Machine-learning estimates for known or invented materials (not calculations)

Formula, Symmetry, Method, Result
BeAlSiO₃N, "P6₃/m, No. 176", ML-r²SCAN+SOC, r²SCAN energy gap with spin-orbit interaction 5.30 eV
BaZn11Ga, I4/m, ML-r2SCAN meta-GGA, imaginary permittivity ε″ at 633 nm 36.2
Hf₂SrSb₂, "P-3m1, No. 164", ML-r²SCAN+rVV10, interband imaginary permittivity ε″ at 0.5 eV 14.8
Ta₂Ni₃Pt₂, "C2/m, No. 12", ML-r2SCAN meta-GGA, interband imaginary permittivity ε″ at 0.75 eV 35.5